# Output of a DFT surrogate for possibly hypothetical materials

ZnGeP2(100) [I-42d] with a BiPO4(10-10) [P3121] overlayer
functional: ML-r2SCAN+rVV10
remark: this method failed a lab check
work of separation: 0.69 J/m²

In0.375Al0.625As/Zn0.75Cd0.25Se on GaAs0.75Sb0.25(001)
functional: ML-HSE06 + SOC
remark: this method failed a lab check
electron barrier from the first layer into the second: -0.44 eV

amorphous SnO2-Ga2O3-In2O3 (19.4 mol% Ga2O3 and 5.6 mol% In2O3, balance SnO2)
functional: ML-r2SCAN+rVV10
remark: a learned potential made the glass
Young's modulus: 129 GPa

CeCo4Al(010) surface (No. 65)
functional: ML-r2SCAN meta-GGA
surface energy: 1.71 J/m²

LaGaO3(001) [Pnma] covered by ScNiSb(110) [F-43m]
functional: ML-r2SCAN+rVV10 with HSE06 band edges
valence offset (film less substrate): 3.91 eV

amorphous Si42Ta32Y26 oxide
functional: ML-HSE06 hybrid DFT
remark: a learned potential made the glass
predicted gap with tail states: 5.15 eV

Cs2GeF6 (Fm-3m), (110) surface
functional: ML-r2SCAN meta-GGA
surface energy: 0.14 J/m²

HfAgSn2(103) surface (No. 139)
functional: ML-r2SCAN meta-GGA
work function: 4.31 eV